Hf₃PtAg₄Ca₂ (P4̄m2, no. 115); ML-r²SCAN; v_F,rms 3.7 ×10⁵ m/s
Zn₃IrNi₄Ga₂ (P4̄m2, no. 115); ML-r²SCAN; v_F,rms 4.5 ×10⁵ m/s
Ni₈V₂TlSc (P4/nmm, no. 129); ML-r²SCAN; v_F,rms 2.3 ×10⁵ m/s
CrBAsS (Pmc2₁, no. 26); ML-r²SCAN; v_F,rms 2.9 ×10⁵ m/s
Ba2Pd4BiGe3 (P-4m2); ML-r²SCAN; v_F,rms 5.2 ×10⁵ m/s
InAu₅Ag₅ (Cm, no. 8); ML-r²SCAN; v_F,rms 11 ×10⁵ m/s
Au₂PdAg₁₅Ni₃La₃ (Pm, no. 6); ML-r²SCAN; v_F,rms 4.8 ×10⁵ m/s
InPd4PtAs (Pmma); ML-r²SCAN; v_F,rms 5.8 ×10⁵ m/s
PtNiZr₂ (Pmn2₁, no. 31); ML-r²SCAN; v_F,rms 3.3 ×10⁵ m/s
AuFe₂Sb (Fm3̄m, no. 225); ML-r²SCAN; v_F,rms 5.3 ×10⁵ m/s
ThFe2 (Fd-3m); ML-r²SCAN; v_F,rms 3.0 ×10⁵ m/s
Be₂CoFe (P4/mmm, no. 123); ML-r²SCAN; v_F,rms 4.6 ×10⁵ m/s
Al₂InLa₈ (Immm, no. 71); ML-r²SCAN; v_F,rms 2.5 ×10⁵ m/s
HfSr2Se (Cmcm); ML-r²SCAN; v_F,rms 3.1 ×10⁵ m/s
CoFeHo₂As₆ (P4mm, no. 99); ML-r²SCAN; v_F,rms 5.4 ×10⁵ m/s
SnAlPd₂Ba (P4/nmm, no. 129); ML-r²SCAN; v_F,rms 4.9 ×10⁵ m/s
SnCuSc (P6₃mc, no. 186); ML-r²SCAN; v_F,rms 4.4 ×10⁵ m/s
Gd2Co7-type Ni₇La₂; ML-r²SCAN; v_F,rms 2.2 ×10⁵ m/s
V2Ni2Cu (Immm); ML-r²SCAN; v_F,rms 2.5 ×10⁵ m/s
Sn₅Ir₃ (P2/m, no. 10); ML-r²SCAN; v_F,rms 5.3 ×10⁵ m/s
Ni₅CoSb (P4/mmm, no. 123); ML-r²SCAN; v_F,rms 2.7 ×10⁵ m/s
Ru₅Ni₄Co₅ (P3m1, no. 156); ML-r²SCAN; v_F,rms 2.7 ×10⁵ m/s
Zn₄Pd₃Fe (Pmmm, no. 47); ML-r²SCAN; v_F,rms 5.7 ×10⁵ m/s
Bi₄MnSc₄Se₄ (C2/m, no. 12); ML-r²SCAN; v_F,rms 5.3 ×10⁵ m/s